Estimated by a model fitted to DFT

We ran ML-HSE06 on a complex of Sn substituting for In and Nb occupying one Ga site at nearest-neighbour separation in CuAu-I ordered InGaAs2 in P-4m2 (an ordered alloy) and found that its defect-pair binding energy for Nb_Ga(0) + Sn_In(+1) → Nb_Ga–Sn_In(+1) is 0.06 eV.